compound  space group  system  functional  remark  result
Pd₂Si(112̄1)/Ru(0001) interface  -  -  ML-r²SCAN+rVV10  this method failed a lab check  contact angle 77 degrees
Gd₃InGe₄O₁₂  Cm  -  ML-r²SCAN  -  cohesive energy 5.63 eV/atom
La₂TiCo₄Ge₆  I4₁/amd  -  ML-r²SCAN  -  elastic constant (C11) 217 GPa
Mn3O2S  C2/m  -  ML-r²SCAN+U  -  magnon bandwidth 52 meV
CaTi₂Br₂  R3̄m  -  ML-r²SCAN+rVV10  -  states at Fermi level with spin-orbit coupling 0.243 per eV per atom
MnAu₇In₂Sb₂  C2/m  -  ML-r²SCAN  -  interband ε2 (0.75 eV) 75
LiMg₂Al₂AgF₁₂  Pmn2₁  -  ML-HSE06  -  reflectance below the gap 0.0307
NaMnSi  Pnma  -  ML-r²SCAN  -  elastic constant (C13) 20 GPa
cubic NdB₆(111) on top of cubic V₃Sb(100)  -  -  ML-r²SCAN+rVV10  -  shortest distance across 2.06 Å
AlZn₇InCo₇  Fm3̄m  -  ML-r²SCAN  -  volume 12.5 Å³/atom
Sr2Ir4SnTe3  P-4m2  -  ML-r²SCAN  -  states at Fermi level with spin-orbit coupling 0.507 per eV per atom
non-crystalline Sn₀.₆₁Hf₀.₃₁Zn₀.₀₈Ox  -  -  ML-r²SCAN+rVV10  a learned potential made the glass  mean bond length 2.078 Å
BiCrS₃  P2₁/m  evaluated at temperature T = 300 K  ML-r²SCAN+rVV10  -  lattice thermal conductivity (c) 1.60 W/(m K)
SrZrGe₃S₉  P6̄c2  -  ML-r²SCAN  -  gap slope with pressure -9 meV/GPa
KDyF₄  P4/mmm  -  ML-HSE06  -  electronic polarisability 5.93 Å³ per formula unit
BaZr₂P₄  Cmcm  -  ML-r²SCAN+rVV10  -  cohesive energy 5.26 eV/atom
WO₃(1̄01)/Ir(001) interface  -  -  ML-r²SCAN+rVV10  this method failed a lab check  contact angle 142 degrees
Sm4OF3  Pm-3m  -  ML-r²SCAN  -  elastic constant (C12) 45 GPa
Nd₃Zr₅Os₉W  R3̄m  -  ML-r²SCAN  -  absorption of a small sphere in water (400 to 700 nm) 10.7 μm²/μm³
Mg₂Rh₂Zn  C2/c  -  ML-r²SCAN  -  elastic constant (C13) 77 GPa
Cr3Ag5Te3F8  P4mm  -  ML-r²SCAN  -  cohesive energy with spin-orbit coupling 3.67 eV/atom
Mg₃Ta₂Se₈  Cmce  -  ML-r²SCAN  -  highest longitudinal phonon frequency at gamma 333 cm-1
Fr₃NpF₆  C2/m  -  ML-r²SCAN shifted to the HSE06 gap  -  estimated onset above band gap 1.904 eV
R-3c Ni3C(01-12) on F-43m GaSb(100)  -  -  ML-r²SCAN+rVV10 with HSE06 band edges  this method failed a lab check  hole barrier 0.04 eV